{"compound": "SnLiTeS4", "space_group": "Imma", "method": "ML-r2SCAN meta-GGA", "electronic density of states N(EF) with SO coupling [per eV per atom]": 0.289}
{"compound": "AlMn4CuSe8", "space_group": "F-43m", "method": "ML-r2SCAN meta-GGA", "spin polarization of the current [%]": 100}
{"compound": "CaRh3Cu2", "space_group": "P6/mmm", "method": "ML-r2SCAN meta-GGA", "DOS at the Fermi level [per eV per atom]": 0.73}
{"compound": "IrN2O2", "space_group": "P21/m", "method": "ML-r²SCAN+rVV10", "slope of ln(magnetic moment) vs. ln(volume)": 0.23}